# Values estimated by a neural network for known or invented materials (not first-principles results)

We ran ML-hybrid DFT (HSE06) on Ba$_{3}$Al$_{4}$O$_{9}$ [P$\bar{1}$, #2] and found that its predicted band gap is 5.35 eV. When Ba4Ag8ClF23 [C2/m] is calculated with ML-hybrid DFT (HSE06), the predicted band gap is 1.27 eV. When Ba$_{3}$ScGaP$_{4}$ [Pnnm, #58] is calculated with ML-hybrid DFT (HSE06), the predicted band gap is 1.35 eV. When K$_{2}$Sr$_{2}$AcYAs$_{4}$O$_{16}$ [Pmm2, #25] is calculated with ML-hybrid DFT (HSE06), the predicted band gap is 5.40 eV. When ICl [Cmcm] is calculated with ML-HSE06+D3, the predicted band gap is 2.40 eV. We ran ML-hybrid DFT (HSE06) on Ti$_{3}$Ni$_{2}$Rh$_{2}$ [C2/m, #12] and found that its predicted band gap is 0.00 eV. When Mg2PaN3 [C2/m] is calculated with ML-hybrid DFT (HSE06), the predicted band gap is 3.11 eV. When K$_{4}$Zn$_{2}$GeSn [Amm2, #38] is calculated with ML-hybrid DFT (HSE06), the predicted band gap is 0.67 eV. We ran ML-DD-RSH-CAM with spin-orbit coupling on AuZn$_{2}$GaS$_{4}$ [I$\bar{4}$2m, #121] and found that its predicted band gap is 2.70 eV. When K$_{7}$NaGe$_{8}$O$_{12}$ [R3, #146] is calculated with ML-hybrid DFT (HSE06), the predicted band gap is 2.33 eV. When Mg2CdIn3PdF13 [C2/c] is calculated with ML-hybrid DFT (HSE06), the predicted band gap is 2.50 eV. When HfZrTiSi4SbSe [Cmcm] is calculated with ML-hybrid DFT (HSE06), the predicted band gap is 0.00 eV. When La$_{6}$Sn$_{4}$Te$_{19}$Pb$_{4}$ [P$\bar{1}$, #2] is calculated with ML-hybrid DFT (HSE06), the predicted band gap is 0.82 eV. We ran ML-hybrid DFT (HSE06) on Cs$_{6}$HBrCl$_{2}$F$_{2}$ [P$\bar{1}$, #2] and found that its predicted band gap is 4.28 eV. We ran an ML model of an optimally tuned hybrid with spin-orbit coupling on Gd$_{2}$MoO$_{6}$ [P4$_{2}$/mnm, #136] and found that its predicted band gap is 3.50 eV. We ran ML-G0W0 with spin-orbit coupling on Hg(NO3)2 [Ccce] and found that its predicted band gap is 4.87 eV. We ran ML-hybrid DFT (HSE06) on Na$_{2}$MgCl$_{4}$ [Fd$\bar{3}$m, #227] and found that its predicted band gap is 6.44 eV. When S$_{2}$O$_{6}$I$_{2}$F$_{2}$ [P2$_{1}$2$_{1}$2$_{1}$, #19] is calculated with ML-hybrid DFT (HSE06), the predicted band gap is 3.62 eV. When CsSc3TiAg7F21 [P-1] is calculated with ML-hybrid DFT (HSE06), the predicted band gap is 3.92 eV. We ran ML-hybrid DFT (HSE06) on Sr$_{3}$Sn$_{2}$MoO$_{9}$ [C2/m, #12] and found that its predicted band gap is 1.77 eV. We ran ML-hybrid DFT (HSE06) on Rb4Y3BiO8 [R-3m] and found that its predicted band gap is 3.99 eV. When K$_{2}$Lu$_{3}$Sc$_{8}$Ga$_{3}$O$_{22}$ [Cmme, #67] is calculated with ML-DD-RSH-CAM, the predicted band gap is 6.94 eV. When K3MgMoO6 [R-3c] is calculated with ML-hybrid DFT (HSE06), the predicted band gap is 0.16 eV. We ran ML-hybrid DFT (HSE06) on Rb$_{3}$ScSe$_{3}$ [C2/m, #12] and found that its predicted band gap is 3.26 eV. When Lu$_{3}$ScAl$_{12}$O$_{24}$ [Pca2$_{1}$, #29] is calculated with ML-hybrid DFT (HSE06), the predicted band gap is 6.08 eV. When KZnB3O6 [Amm2] is calculated with ML-hybrid DFT (HSE06), the predicted band gap is 5.94 eV. When HfZrCl$_{8}$ [Cmmm, #65] is calculated with ML-hybrid DFT (HSE06), the predicted band gap is 4.11 eV. We ran ML-hybrid DFT (HSE06) on K$_{5}$Na$_{25}$Al$_{3}$Ga$_{2}$As$_{15}$ [C222$_{1}$, #20] and found that its predicted band gap is 1.35 eV. When Pb$_{7}$BaTi$_{8}$O$_{24}$ [Pm$\bar{3}$m, #221] is calculated with ML-DD-r2SCANH with spin-orbit coupling, the predicted band gap is 2.76 eV. When In8Pu(PF6)7F6 [P-1] is calculated with ML-HSEsol, the predicted band gap is 2.43 eV. When Nb$_{13}$O$_{33}$ [C2, #5] is calculated with ML-hybrid DFT (HSE06), the predicted band gap is 0.39 eV. When Na$_{2}$SrPbSnTeSe$_{3}$ [R3m, #160] is calculated with ML-GW (G0W0@HSE06), the predicted band gap is 1.64 eV.